Estimates, from a fitted model

For each compound: ML-estimated formation energy [eV per atom]; ML-estimated highest phonon frequency [cm⁻¹]; ML-estimated thermal conductivity k [W/(m K)]; ML-estimated point of fusion [kelvins]; ML-estimated average volume per atom [Å³]
lanthanum oxide (La10O19) | -3.34, 643, 5.2, 2423, 15.2
Sr2SiH2O5 | -2.73, 2593, 1.96, 1389, 12.5
Tl2SeCl6 | -0.75, 317, 0.56, 675, 27
Al3CoSb3As | -0.29, 361, 5.5, 1086, 23
CaH2SO5 | -1.98, 2782, 1.90, 907, 10.9
ZrIn intermetallic | -0.44, 192, 27.3, 1848, 22
hafnium cobalt bromide (Hf0.99Co0.01Br0.935) | -1.18, 212, 2.19, 1530, 25
PrSn intermetallic | -0.89, 148, 13.2, 1781, 30
CuSn2TeSe2 | -0.33, 192, 0.84, 834, 26
SBr4 | -0.13, 414, 0.98, 308, 33
calcium gallium fluoride (Ca2GaF7) | -3.72, 587, 2.64, 1286, 13.1
ruthenium silicide (Ru4Si) | -0.19, 332, 15.2, 1968, 13.4
LaSnNi2 intermetallic (Fm-3m) | -0.52, 206, 11.2, 1459, 19.3
scandium gallium fluoride (Sc2GaF9) | -3.82, 637, 5.6, 1459, 15.0
Al4Ir2O11 | -2.31, 839, 13.7, 1745, 9.4
LaAs4 | -0.72, 248, 1.92, 1289, 24